# Predictions of a model fitted to DFT for real and hypothetical materials

MAX-phase Ti3AuC2
functional: ML-r2SCAN
formation energy per atom: -0.85 eV atom⁻¹

Mg2Ni2In3 (space group No. 12)
functional: ML-r2SCAN
formation energy per atom: -0.19 eV atom⁻¹